| Crystal | Space group | System | Functional | Result |
|---|---|---|---|---|
| (100)-oriented SnTe surface | Pnma | from the bulk band edges | ML-r2SCAN+rVV10 | electron affinity (EA) 4.00 eV |
| Sc4Bi2As | I-42d | - | ML-r2SCAN+rVV10 | cohesive energy 4.50 eV atom⁻¹ |
| MoPb2O6 | C2/c | - | ML-HSE | birefringence 0.200 |
| Sr2CaV2O8 | R-3m | - | ML-r²SCAN | estimated hydrostatic deformation potential of the lowest direct gap (dE/d ln V) -1.24 eV |
| GeTaF7 | P2_1/m | - | ML-r²SCAN | valence-band density-of-states effective mass 7.4 m₀ |
| O-terminated delafossite-type PdCoO2 (0001)/Cr (110) interface | - | - | ML-r2SCAN+rVV10 | equilibrium interfacial distance d_0 1.53 Å |
| WCr2 | P-1 | - | ML-r²SCAN | interband part of Im ε(ω) at a photon energy of 5 eV 16.7 |
| In0.6875Ga0.3125As/Si0.5625Ge0.4375 on GaAs(110) | - | - | ML-HSE06 with spin–orbit coupling | estimated bandgap of the second layer 0.91 eV |
| MnZn3O4 | Pmn2_1 | - | ML-HSE | below-gap reflectance 0.106 |
| LaFeS | P4/nmm | (001) surface | ML-r²SCAN | tensile surface stress τ averaged over in-plane directions 0.99 N/m |
| cubic BaF2 (110)/orthorhombic PbZrO3 (001) heterostructure | - | - | ML-r2SCAN+rVV10 with HSE06 band edges | conduction band offset (film relative to the substrate) 1.67 eV |
| Ta3Zn2Ir4 | C2/m | - | ML-r²SCAN | Poisson's ratio 0.335 |
| TiH7N7S4 | P-1 | - | ML-r2SCAN+rVV10 shifted to the HSE06 gap | direct contribution to the absorption coefficient at 589 nm 0.0 per μm |
| Li8TiPtO10 | P2_1 | - | ML-r2SCAN shifted to the HSE06 gap | estimated optical absorption onset relative to E_g 0.058 eV |
| Hf5C4Ru | R-3m | - | ML-r²SCAN | real dielectric function ε_1(633 nm) 2.4 |
| AlMgInPd | Pmmm | - | ML-r²SCAN | reflectivity for light of wavelength 550 nm 70.7 % |
| NbO | Pm-3m | - | ML-r²SCAN | first (lowest) plasmon energy 6.9 eV |
| Li3AgBr4 | Pmn2_1 | - | ML-r2SCAN shifted to the HSE06 gap | static refractive index n(0) 1.74 |
| SrCdZnAsP | Cmc2_1 | - | ML-r²SCAN | energy-harvesting figure of merit FOM_max 4.44 GPa |
| YPtSi2 | Cmcm | - | ML-r²SCAN | ρ_calc 7.79 g/cm3 |
| Pd5AlSe2 | P21 | - | ML-r²SCAN | cohesive energy 4.14 eV atom⁻¹ |
| Ca2(BO3)Br | P-1 | at T = 300 K | ML-r²SCAN | frequency at which the normalised accumulated lattice thermal conductivity reaches 50% 56.1 cm^-1 |
| MnCl3 | C2/c | at T = 300 K | ML-r2SCAN+U | frequency at which the normalised accumulated lattice thermal conductivity reaches 90% 132 cm^-1 |
| Hf6YSn5 | P3m1 | - | ML-r²SCAN | imaginary part of the relative permittivity at 633 nm 18.6 |
| BaYPt | C2/m | - | ML-r²SCAN | reflectance trough wavelength 405 nm |
| SrYAl3O7 | Cmm2 | neutral O vacancy, O-rich | ML-r²SCAN | unrelaxed formation energy E_f 6.8 eV |
| RbAlBr3 | C2/m | - | ML-r2SCAN+U+rVV10 | electron effective mass m_n* (density of states) 0.71 m₀ |
| V4Zn | C2/m | - | ML-r²SCAN | interband part of Im ε(ω) at a photon energy of 1.5 eV 31.8 |
| ordered MgTe1.5Se0.5 | Pm | - | ML-r²SCAN | stiffness coefficient c66 16.6 GPa |
| Ba7Th2Ta7Co21 | Im-3m | - | ML-r²SCAN | reflectance at the dip 49.2 % |
| CaSb2O6 | P-31m | - | ML-r²SCAN | wavenumber ν̃ of the most intense IR line 507 cm^-1 |
| MoNi2Rh | I-4m2 | - | ML-r²SCAN | best-axis ρλ 8.3 ×10⁻¹⁶ Ω m² |